an ML model of the study of a defect (r²SCAN, against HSE06's band edges) predicts that a H_i center in CsAg3S2 (C2/m, No. 12) (remark: further charges may be stable) has a defect's formation energy in mid-gap, under the growth that favours it of 1.0 eV.